{"formula": "Ag4GaAlY2S8", "sg": "P3, #143", "xc": "ML-r2SCAN meta-GGA", "modulus of elasticity in tension [GPa]": 49.4}
{"formula": "La4Si4Br3", "sg": "C2/m, #12", "xc": "ML-r²SCAN+rVV10", "elastic tensor component C11 [GPa]": 87}
{"formula": "SnAs2O6", "sg": "P4, #75", "xc": "ML-HSE06 hybrid DFT", "estimated direct band gap [eV]": 4.43}
{"formula": "MoHf15O32", "sg": "Cmcm, #63", "xc": "ML-PBEsol, of the electrons alone, at long wavelengths", "birefringence Δn": 0.102}